Approximate values from a learned model

La4SnSe3 (110) surface (I4/mmm) / ML-DFT-r2SCAN / adsorption energy of F by r2SCAN -2.53 eV
LaMgNi2Si2 (10-10) surface (P-3m1) / ML-RPBE / adsorption energy of N by RPBE -1.01 eV
W2Ir5Pd (100) surface (Amm2) / ML-DFT-r2SCAN / adsorption energy of CO by r2SCAN -2.16 eV
Pd4PbSb3 (Imm2), (141) surface / ML-RPBE / adsorption energy of S by RPBE -0.10 eV
NaInSi (P4/nmm), (001) surface / an ML model of the study of adsorption in HSE06+D4 (starting from r2SCAN's structures) / adsorption energy of F by HSE06+D4 -0.98 eV
Cd2SeS (110) surface (Pna2_1) / an ML model of the study of adsorption in HSE06 (starting from r2SCAN's structures) / adsorption energy of S by HSE06 1.04 eV
BaZrO3 (I4122), (211) surface / an ML model of the study of adsorption in HSE06 (starting from r2SCAN's structures) / adsorption energy of H2O by HSE06 -0.98 eV
Ga2HfTaN5 (10-10) surface (P6_3mc) / ML-RPBE / adsorption energy of H by RPBE -0.52 eV
CdSiAs2 (001) surface (I-42d) / an ML model of the study of adsorption in HSE06+D4 (starting from r2SCAN's structures) / adsorption energy of S by HSE06+D4 -0.94 eV
PdBi2 (211) surface (I4/mcm) / an ML model of the study of adsorption in HSE06 (starting from r2SCAN+rVV10's structures) / adsorption energy of CO by HSE06 -0.60 eV
TaV2 (Fd-3m), (100) surface / ML-RPBE / adsorption energy of C by RPBE 0.25 eV
PbGe5O11 (100) surface (C2/c) / ML-RPBE / adsorption energy of N by RPBE 2.80 eV
Ni2B3 (10-10) surface (P6_3/mmc) / ML-DFT-r2SCAN / adsorption energy of H2O by r2SCAN -0.70 eV
PuTiBe2Si3 (001) surface (I4/mmm) / an ML model of the study of adsorption in HSE06 (starting from r2SCAN's structures) / adsorption energy of CO by HSE06 -1.19 eV
LaC2 (Immm), (010) surface / an ML model of the study of adsorption in HSE06+D4 (starting from r2SCAN's structures) / adsorption energy of H2O by HSE06+D4 -0.65 eV
CaCo2Sn3 (100) surface (Cmcm) / an ML model of the study of adsorption in HSE06 (starting from r2SCAN+rVV10's structures) / adsorption energy of O by HSE06 -0.71 eV
BeGeP2 (I-42d), (110) surface / an ML model of the study of adsorption in HSE06+D4 (starting from r2SCAN's structures) / adsorption energy of O by HSE06+D4 0.00 eV
PrNiGe2 (010) surface (Cmcm) / ML-DFT-r2SCAN / adsorption energy of O by r2SCAN -1.16 eV
Hf3In (0001) surface (P6_3/mmc) / ML-DFT-r2SCAN / adsorption energy of NH3 by r2SCAN -1.30 eV
HfTi4P (110) surface (C2/c) / ML-DFT-r2SCAN / adsorption energy of CO by r2SCAN -3.55 eV
MnFe5Ni6 (111) surface (Cmmm) / ML-RPBE / adsorption energy of OH by RPBE -0.64 eV
Ba3Zn2In3 (Cmcm), (131) surface / an ML model of the study of adsorption in HSE06+D4 (starting from r2SCAN's structures) / adsorption energy of S by HSE06+D4 -2.43 eV
HfZr3Nb2AlC5 (010) surface (Cm) / ML-RPBE / adsorption energy of O by RPBE -2.26 eV
CoGe (0001) surface (P6/mmm) / ML-DFT-r2SCAN / adsorption energy of OH by r2SCAN -0.58 eV